# Learned estimates of DFT results for known or invented materials (not calculations)

junction between KSbO3 and Ba0.5Pb0.5HfO3, strained to PbSnO3 (001) / an ML model of a dielectric-dependent hybrid + SOC (remark: this method failed a lab check) / valence-band offset (KSbO3 minus Ba0.5Pb0.5HfO3) -0.8 eV
monolayer PtSe2 on Sc(10-10) / ML-r2SCAN+rVV10 with HSE06 band edges (remark: this method failed a lab check) / n-type barrier height 1.6 eV
amorphous Si30.6Ca6.7O52N10.7 / ML-r2SCAN with HSE06's shift (remark: a learned potential made the glass; this method failed a lab check) / predicted Tauc band gap 5.9 eV
triclinic C10H13O11Pr (P-1, no. 2) / ML-DFT-HSE06 (remark: 4f levels left out) / predicted bandgap 4.4 eV
orthorhombic FeNb2Ti3 (Cmmm, no. 65) / ML-DFT-r2SCAN / plasma frequency 4.0 eV
tetragonal CoHfPt2 (I4/mmm, no. 139) / ML-DFT-r2SCAN / plasma frequency 4.1 eV
bilayer of MgAl2Te4 / ML-r2SCAN+rVV10 (remark: this method failed a lab check) / work of separation 0.23 J/m²
monoclinic Au2Sc3Zn4 (C2/m, no. 12) / ML-DFT-r2SCAN / incompressibility 97 GPa